ML-r²SCAN+rVV10 predicts that In–Al–Sn–Ga–O glass (15.8 at.% In, 9.3 at.% Al, 6.9 at.% Sn, 6.6 at.% Ga and 61.4 at.% O) (remark: a learned potential made the glass) has a mass density (ρ) of 5.82 g cm⁻³. ML-r²SCAN+rVV10 gives WBiS glass (atomic ratio W:Bi:S = 34:22:44) (remark: a learned potential made the glass) a mass density (ρ) of 9.08 g cm⁻³. ML-r²SCAN predicts that amorphous Zr72Si25Ni3 (remark: a learned potential made the glass) has a mass density (ρ) of 6.06 g cm⁻³. ML-r²SCAN predicts that glassy NiCoNbTi (atomic ratio Ni:Co:Nb:Ti = 43:23:20:14) (remark: a learned potential made the glass) has a mass density (ρ) of 8.31 g cm⁻³. ML-r²SCAN+rVV10 gives Ta<sub>27.83</sub>Hf<sub>0.86</sub>O<sub>71.31</sub> glass (remark: a learned potential made the glass) a mass density (ρ) of 7.53 g cm⁻³. ML-r²SCAN+rVV10 predicts that In–Ga–Si–O glass (22.3 at.% In, 8.1 at.% Ga, 8.1 at.% Si and 61.6 at.% O) (remark: a learned potential made the glass) has a mass density (ρ) of 5.60 g cm⁻³. ML-r²SCAN predicts that glassy FeNiP (atomic ratio Fe:Ni:P = 52:39:9) (remark: a learned potential made the glass) has a mass density (ρ) of 7.90 g cm⁻³. ML-r²SCAN predicts that glassy CoAlSiB (atomic ratio Co:Al:Si:B = 55:15:9:21) (remark: a learned potential made the glass) has a mass density (ρ) of 6.84 g cm⁻³. ML-r²SCAN+rVV10 predicts that amorphous Si75Lu25 oxynitride with 47% N (remark: a learned potential made the glass) has a mass density (ρ) of 4.48 g cm⁻³. ML-r²SCAN gives glassy CuMo (atomic ratio Cu:Mo = 77:23) (remark: a learned potential made the glass) a mass density (ρ) of 9.20 g cm⁻³. ML-r²SCAN+rVV10 predicts that Hf–Mg–B–O glass (23.2 at.% Hf, 7.4 at.% Mg, 6.3 at.% B and 63.2 at.% O) (remark: a learned potential made the glass) has a mass density (ρ) of 7.60 g cm⁻³. ML-r²SCAN+rVV10 gives amorphous Ge42Si36W18Al4 oxide (remark: a learned potential made the glass) a mass density (ρ) of 3.56 g cm⁻³. ML-r²SCAN+rVV10 predicts that amorphous Te62La38 oxide (remark: a learned potential made the glass) has a mass density (ρ) of 5.63 g cm⁻³. ML-r²SCAN+rVV10 predicts that GeTeSeS glass (atomic ratio Ge:Te:Se:S = 20:22:38:20) (remark: a learned potential made the glass) has a mass density (ρ) of 4.20 g cm⁻³. ML-r²SCAN+rVV10 gives Si–La–Zr–O glass (14.6 at.% Si, 14.3 at.% La, 6.8 at.% Zr and 64.3 at.% O) (remark: a learned potential made the glass) a mass density (ρ) of 4.75 g cm⁻³. ML-r²SCAN predicts that AlSiB glass (atomic ratio Al:Si:B = 26:51:23) (remark: a learned potential made the glass) has a mass density (ρ) of 3.62 g cm⁻³.